# Surrogate-model predictions for possibly hypothetical materials

When RbNaZrF<sub>6</sub> (space group P-31c, trigonal) is calculated with ML-r2SCAN+rVV10 shifted to the HSE06 gap, the refractive index at a wavelength of 589 nm is 1.40.